Neural-network predictions for materials that may not exist (not simulated directly).

According to ML-r²SCAN+rVV10, K2Th2PuSe6 [C2/m, monoclinic] has a V/N of 33.6 Å3/atom.